Machine-learning estimates, not calculations

Crystal & Method & Remark & Work of separation [J/m²] \\
\hline
ZrW2 (111) on Zr2Si (001) & ML-estimated r²SCAN+rVV10 & - & 4.72 \\
LaMg (110) on Bi (0001) & ML-estimated r²SCAN+rVV10 & - & 1.23 \\
Pd2Ge (11-21) on LaFeO3 (110) & ML-estimated r²SCAN+rVV10 & this method failed a lab check: work of separation & 1.33 \\
SmSF (001) on tetragonal HfO2 (001) & ML-estimated r²SCAN+rVV10 & - & 0.95 \\
NdB3O6 (10-1) on CaS (100) & ML-estimated r²SCAN+rVV10 & - & 0.6 \\
CuAl2 (101) on NbIr (110) & ML-estimated r²SCAN+rVV10 & - & 4.03 \\
ScPd3 (110) on Y2Ti2O7 (110) & ML-estimated r²SCAN+rVV10 & this method failed a lab check: work of separation & 1.36 \\
Mo2C (010) on Nb2AlC (0001) & ML-estimated r²SCAN+rVV10 & - & 5.16 \\
ThO2 (110) on Ca2SnO4 (101) & ML-estimated r²SCAN+rVV10 & - & 1.41 \\
FePt (100) on Pd4Se (100) & ML-estimated r²SCAN+rVV10 & - & 3.63 \\
NbAs (001) on rhombohedral Al2O3 (0001) & ML-estimated r²SCAN+rVV10 & this method failed a lab check: work of separation & 1.99 \\
Sc2C (01-11) on Lu2Si2O7 (110) & ML-estimated r²SCAN+rVV10 & this method failed a lab check: work of separation & 1.32 \\